Neural-network predictions (not calculations).

GdZn₄Si₂ in Cmmm, No. 65, (0 1 0) slab / ML-r2SCAN meta-GGA / work function: 4.1 eV
SrZrO₃–BaSn₀.₂₅Zr₀.₇₅O₃ heterointerface, (001) orientation, at the in-plane lattice constant of SrSnO₃ / an ML model of a dielectric-dependent hybrid + spin-orbit coupling (remark: this method failed a lab check) / electron barrier from the first layer into the second: -0.1 eV
Sr2Ca6ZnCd3As8 in P-3m1 / ML-r2SCAN+rVV10 (remark: without LO-TO splitting) / highest zone-center phonon: 240 cm⁻¹
Sn₅Te₄ in Cm, No. 8, (1 1 2̄) slab / ML-r2SCAN+rVV10 / work function: 4.3 eV
Sr2NF in Fd-3m / ML-r2SCAN meta-GGA / hole mass: 10 m_e
Cu₂CdSiTe₄ in I4̄2m, No. 121, substitutional Ho on the Cu site / ML-r2SCAN+rVV10 with HSE06 band edges (remark: further charges may be stable; 4f levels left out) / transition level above valence band (+1/0): 0.8 eV
amorphous Al49Te31Sb20 / ML-r2SCAN+rVV10 (remark: a learned potential made the glass) / density: 4.7 g/cm³
RhAu₂Pd₆ in C2/m, No. 12 / ML-r2SCAN meta-GGA / shear modulus: 52 GPa